# Properties predicted by machine learning for real and hypothetical materials (not calculations)

compound  space group  system  functional  result
Cu2AgCs3Te2S  Cmcm  nickel substitutional on copper  ML-r²SCAN, against HSE06's band edges  defect's deepest level, from the nearer band edge 0.71 eV
CsRbPSbSeS  C2/m  -  ML-r²SCAN + SOC  r2SCAN gap with the coupling 1.85 eV
Mo11CrAl2O23  Cc  -  ML-r²SCAN+U shifted to the HSE06 gap  efficiency of an ideal solar cell 0.5 μm thick by direct absorption 23.6 %
In5AuSc6  Cmmm  -  ML-r2SCAN  elastic constant (C33) 103 GPa